Estimates, from a fitted model

Columns: ML-estimated band gap [eV]; ML-estimated shear modulus μ [GPa]; ML-estimated total thermal conductivity [W/(m K)]; ML-estimated volume per atom V₀ [Å^3]; ML-estimated formation enthalpy [eV/atom]
ZnCu$_{2}$(PS$_{3}$)$_{2}$ is 2.5 21 1.54 19.45 -0.47
Al$_{0.37}$In$_{0.63}$P is 2.2 38 11.7 23.4 -0.50
Zn$_{0.3}$Ga$_{0.8}$P$_{0.7}$S$_{0.2}$ is 2.1 48 9.1 20.1 -0.61
orthorhombic CsHfTlSe$_{3}$ (#63) is 1.5 14 0.492 31.7 -1.3
cubic Ba$_{2}$TaAlS$_{6}$ (#225) is 1.8 32 0.86 23.2 -1.8
SnHg2TeO6 is 3.0 28 1.18 14.81 -1.1
KInGe$_{0.2}$Sn$_{0.8}$S$_{4}$ is 2.6 10 1.15 27.8 -0.9
Mo0.93Co0.07S2 is 1.7 39 44.5 17.58 -0.9
Sr0.71Ca0.29O is 5.8 63 6.1 16.09 -3.1
TiSO is 1.2 46 4.63 14.86 -2.3
Na$_{6}$As$_{0.3}$P$_{1.7}$H$_{2}$O$_{9}$ is 5.8 26 1.63 11.57 -2.2
Pr2B2O9S is 6.3 50 2.49 11.67 -3.0
rhombohedral Cs$_{3}$Cu$_{3}$As$_{2}$ (#166) is 1.7 9 0.99 30.2 -0.36
Ba2GdAlS5 is 3.4 27 0.96 25.7 -2.2
SrCu$_{2}$ScSe$_{4}$ is 1.4 25 1.08 22.2 -1.3
CsZnTe3B is 2.0 9 1.02 34.2 -0.51
MgPd$_{0.9}$Na$_{0.1}$F$_{6}$ is 2.9 28 3.50 12.13 -2.3
Ca$_{4}$HfN$_{4}$ is 2.1 48 3.59 16.73 -1.3
RbSnAg$_{2}$O$_{4}$H is 2.5 17 0.98 15.89 -1.1
Sn$_{5}$Te$_{8}$Ir is 0.35 22 0.76 30.3 -0.30
Ge$_{0.8}$Si$_{0.2}$O$_{2}$ is 5.5 35 6.4 12.73 -2.2
Rb$_{5}$Li$_{6}$(AlO$_{2}$)$_{11}$ is 6.8 49 3.19 12.67 -3.0
Na$_{2}$Hg$_{3}$(GeSe$_{4}$)$_{2}$ is 2.0 11 0.51 27.0 -0.51
Pb0.98Cd0.02Se (Fm-3m) is 0.25 26 1.57 28.7 -0.50